{"compound": "NiRu on top of a-ZrO2", "method": "ML-r²SCAN", "remark": "a learned potential made the glass", "unrelaxed work of separation [J/m²]": 2.00}
{"compound": "crystalline HfTl on top of a-HfO2", "method": "ML-r²SCAN", "remark": "a learned potential made the glass", "unrelaxed work of separation [J/m²]": 2.59}